Learned estimates of DFT results for known or invented materials.

ML-r²SCAN+rVV10 run on CuCrP2Te6 (P21/c, no. 14) (remark: without LO-TO splitting) finished: top zone-centre optical mode = 412 cm^-1
ML-r2SCAN run on Sr4Sn2SO7 (P2, no. 3) (remark: without LO-TO splitting) finished: top zone-centre optical mode = 674 cm^-1
ML-r²SCAN+rVV10 run on HgBa3Te4 (I-42m, no. 121) (remark: without LO-TO splitting) finished: top zone-centre optical mode = 126 cm^-1
ML-r2SCAN run on Sc2Te3 (scandium(III) telluride) (Fddd, no. 70) (remark: without LO-TO splitting) finished: top zone-centre optical mode = 257 cm^-1
ML-r²SCAN+U run on LiTlF4 (Cmmm) (remark: without LO-TO splitting) finished: top zone-centre optical mode = 513 cm^-1
ML-HSE06 run on Zn2Ge3O8 (C2/m, no. 12) (remark: without LO-TO splitting) finished: top zone-centre optical mode = 754 cm^-1
ML-r2SCAN run on Ba2LaTaSe6 (P21/c, no. 14) (remark: without LO-TO splitting) finished: top zone-centre optical mode = 247 cm^-1
ML-r2SCAN run on Tl12Ru12O41 (Imm2, no. 44) (remark: without LO-TO splitting) finished: top zone-centre optical mode = 721 cm^-1